Estimates, from a fitted model

# ML-estimated band gap [electron-volts]; ML-estimated enthalpy of formation [eV atom⁻¹]; ML-estimated thermal conductivity k [W m⁻¹ K⁻¹]
NiAg2GeO4 = 2.1 -1.11 1.7
Nd0.05Xe0.95 = 7.9 -0.60 1.8
GaN0.85Ti0.15 = 2.7 -0.78 13
Sc0.2B5.8H7O6 = 5.6 -1.31 3.9
C1.92ClH5N6PbRe0.08S = 3.0 -0.01 1.3
CdZnSi2As3.84P0.16 = 1.8 -0.23 4.0
LiZn4As3 = 1.0 -0.39 2.9
PdSe1.8S0.2 = 0.62 -0.27 7.1